Estimates, from a fitted model

ML-estimated band gap [electronvolts]:
KPbF0.41Cl2.59 | 3.67
monoclinic B3 Ba4 Eu1 O10 (No. 8) | 3.29
CsGeSb | 0.75
Rb2Mo3S3O16 | 3.00
Co2 In3 S2 Sc9 Se18 | 0.98
LiNb0.1Ta0.9O3 | 4.29
BaAg2Ge0.9Sn0.1Se4 | 1.53
In0.92Sb0.08Br | 1.83